# Machine-learning estimates for real and hypothetical materials (not simulated directly)

[ML-r2SCAN+rVV10] Sr5Sn2As6 (Pbam): effective mass of holes = 0.47 mₑ
[ML-r²SCAN] Rb5BiO4(101) slab (P21/c): surface energy per unit area = 0.25 J/m^2
[an ML model of a dielectric-dependent hybrid+SOC] interface of strontium stannate with LaSc0.75Al0.25O3, (001) orientation, at the in-plane lattice constant of SrTiO3 (remark: this method failed a lab check): valence-band edge of the first layer above that of the second layer = -0.82 eV
[ML-r2SCAN+rVV10] Ti3C2Cl2/monolayer bismuth oxyiodide: work of separation without relaxation = 0.22 J/m^2
[ML-r²SCAN] Y2US (P4/mmm): intrinsic resistivity at 300 K = 62 μΩ·cm
[ML-r2SCAN with HSE06 band edges] RuMo2Se4 (P-1), Br substitutional on Se, at the chemical potential limit most favorable to the defect (remark: further charges may be stable): energy of defect formation with the Fermi level at the gap centre = 0.47 eV
[ML-r²SCAN] NbBiH2S2O10 (Fmm2): optical dielectric constant = 3.64
[ML-r2SCAN+rVV10 with HSE06 band edges] monolayer PdSe2 on TiC(100) (remark: this method failed a lab check): electron Schottky barrier = 0.93 eV
[ML-r²SCAN] Na2Mg3Fe5O10(10-1) slab (P-1), from the bulk band edges: valence band maximum below the vacuum level = 3.34 eV
[ML-r2SCAN+U and HSE06] Fe2CrO5 (C2/c): static dielectric constant = 27.0
[ML-r²SCAN] SrCoNb2N4 (Cmcm): bulk elastic modulus = 195 GPa
[ML-r²SCAN] LaRh2Sb (Pnma): ħω_p = 2.39 eV
[ML-r²SCAN] Hf3PtC4(100) slab (Immm): work function Φ = 4.16 eV
[ML-r²SCAN] K2LiVO4(110) slab (Cmc21): valence band maximum below the vacuum level = 5.24 eV
[ML-r²SCAN] Sc3CuZn3 (Imm2): ħω_p = 3.65 eV
[ML-r2SCAN with HSE06 band edges] PtRh3 on H-terminated diamond(111) (remark: this method failed a lab check): electron Schottky barrier = 4.73 eV
[ML-r²SCAN] Nb2Se2O11 (Pnma), neutral O vacancy defect, O-rich chemical potentials: energy of formation = 1.11 eV
[ML-r2SCAN with HSE06 band edges] mullite-type Bi2Al4O9, N substitutional on O, at the chemical potential limit most favorable to the defect (remark: further charges may be stable): energy of defect formation with the Fermi level at the gap centre = 3.60 eV
[ML-r²SCAN] CuNiTe (F-43m), neutral Te vacancy defect, Te-rich chemical potentials: energy of formation = 2.58 eV
[ML-r2SCAN+rVV10] B27.7Ga11.7La7.5O18.6N34.5 glass (remark: a learned potential made the glass): ΔEf = -1.54 eV atom⁻¹
[ML-r2SCAN+rVV10] yttrium dichloride(11-20) slab (R3m): valence band maximum below the vacuum level = 3.79 eV
[ML-r2SCAN+rVV10 with HSE06 band edges] monolayer GaTe on TiN(110) (remark: this method failed a lab check): electron Schottky barrier = 0.44 eV
[ML-r²SCAN] Ce4BeZnS8 (Fd-3m): bulk elastic modulus = 65 GPa
[ML-r²SCAN] NiSb on InAlP2(110): interface energy E_int = 0.85 J/m^2